Machine-learning estimates, not calculations

[ML-estimated r2SCAN+rVV10] hexagonal SrCuAs(0001)/cubic GeTe(111) stack: work per unit area to separate the interface into two free surfaces = 1.5 J/m2
[ML-estimated r2SCAN+rVV10] orthorhombic LiC(101)/trigonal Pr2O2S(01-11) stack: work per unit area to separate the interface into two free surfaces = 0.9 J/m2
[ML-estimated r2SCAN+rVV10] cubic Co2MnSi(110)/ilmenite-type CaSnO3(10-14) stack (remark: this method failed a lab check: work of separation): work per unit area to separate the interface into two free surfaces = 1.7 J/m2
[ML-estimated r2SCAN+rVV10] rhombohedral Zr3O(10-11)/cubic SrPd2(100) stack: work per unit area to separate the interface into two free surfaces = 2.9 J/m2